Compound; Symmetry; Case; Functional; Remark; Result
BeBaGe; P63/mmc; (0001) surface; ML-RPBE; -; adsorption energy of H by RPBE -0.28 eV
monoclinic Te2O5(100)/hexagonal Si3N4(0001) heterostructure; -; -; ML-r2SCAN+rVV10 with HSE06 band edges; -; valence offset (film less substrate) -1.12 eV
SrCO3; P-1; (0 0 1) surface; ML-r2SCAN meta-GGA; -; ionization energy 5.82 eV
a-Si0.62Li0.38O1.43; -; -; ML-r2SCAN meta-GGA; a learned potential made the glass; static dielectric constant 5.53